Estimates from a network trained on simulations (not first-principles results).

Formula, Space group, Functional, Shear modulus of elasticity [GPa]
Al15MoGe16, "Cm, #8", ML-PBEsol, 34